Estimates for ideal, clean interfaces

ML-estimated r²SCAN+rVV10 predicts that a tetragonal Cs₂HgO₂(110)/tetragonal HgI₂(001) stack has a work of separation of 0.25 J/m².
ML-estimated r²SCAN+rVV10 predicts that a tetragonal CuGaSe₂(101)/phase III KNO₃(112̄0) stack has a work of separation of 0.35 J/m².
ML-estimated r²SCAN+rVV10 gives a tetragonal Cr₅B₃(112)/tetragonal YSi₂(101) stack a work of separation of 3.64 J/m².
ML-estimated r²SCAN+rVV10 predicts that P4/nmm ZrS(001) on Pnnm CuSe2(010) has a work of separation of 0.64 J/m².
ML-estimated r²SCAN+rVV10 predicts that CoAl(110)/NaF(001) (rock salt type) (remark: this method failed a lab check: a work of adhesion's change between two substrates) has a work of separation of 0.37 J/m².
ML-estimated r²SCAN+rVV10 predicts that a hexagonal WB₂(0001)/4H SiC(101̄0) stack (remark: this method failed a lab check: work of separation) has a work of separation of 4.43 J/m².
ML-estimated r²SCAN+rVV10 gives a trigonal BaMg₂Sb₂(0001)/cubic AlAs(111)B stack a work of separation of 1.36 J/m².
ML-estimated r²SCAN+rVV10 gives a body-centered tetragonal In(001)/CdSb-type ZnAs(100) stack (remark: this method failed a lab check: work of separation) a work of separation of 0.83 J/m².
ML-estimated r²SCAN+rVV10 gives a cubic TbHg(110)/cubic LaN(100) stack (remark: this method failed a lab check: work of separation) a work of separation of 1.55 J/m².
ML-estimated r²SCAN+rVV10 predicts that Pna21 ZnGeN2(010) on P2/c YTaO4(001) has a work of separation of 2.38 J/m².
ML-estimated r²SCAN+rVV10 gives P-31m Ta2N(0001) on P63/mmc Ti3AlC2(0001) a work of separation of 6.08 J/m².
ML-estimated r²SCAN+rVV10 gives a cubic ZnAl₂O₄(100)/orthorhombic Cs₂Se₃(010) stack a work of separation of 0.83 J/m².
ML-estimated r²SCAN+rVV10 gives a tetragonal Y₂BiO₂(101)/fcc Rh(110) stack a work of separation of 2.48 J/m².
ML-estimated r²SCAN+rVV10 predicts that a tetragonal MoSi₂(001)/anti-Ruddlesden-Popper Ca₄P₂O(001) stack (remark: this method failed a lab check: work of separation) has a work of separation of 1.19 J/m².
ML-estimated r²SCAN+rVV10 predicts that a hexagonal Tc(101̄0)/trigonal Ag₂BaS₂(0001) stack (remark: this method failed a lab check: work of separation) has a work of separation of 1.79 J/m².
ML-estimated r²SCAN+rVV10 predicts that Ce(001) on B-ended Ta2B(001) (CuAl2 structure) (remark: this method has passed no lab check, and failed one on pairs that react) has a work of separation of 3.48 J/m².